{"compound": "triclinic GeSbF5", "space_group": "P1", "method": "ML-HSE06", "predicted E_gap [eV]": 5.57}
{"compound": "SnInF6", "space_group": "P1", "method": "ML-HSE06", "predicted E_gap [eV]": 3.36}
{"compound": "Sr6BTaO4N4", "space_group": "Pnma", "method": "ML-HSE06", "predicted E_gap [eV]": 3.16}
{"compound": "rhombohedral potassium osmium cadmium hydride (K2OsCdH6)", "space_group": "R-3m", "method": "ML-HSE06", "predicted E_gap [eV]": 3.26}
{"compound": "monoclinic sodium calcium thorium selenide (Na2CaThSe4)", "space_group": "P2/m", "method": "ML-HSE06", "predicted E_gap [eV]": 2.74}
{"compound": "LuAl3C3", "space_group": "R-3", "method": "ML-HSE06", "predicted E_gap [eV]": 1.03}
{"compound": "LiLaSnWO6", "space_group": "P21", "method": "ML-HSE06", "predicted E_gap [eV]": 2.81}
{"compound": "triclinic Zr11SN7O2", "space_group": "P1", "method": "ML-HSE06", "predicted E_gap [eV]": 0.00}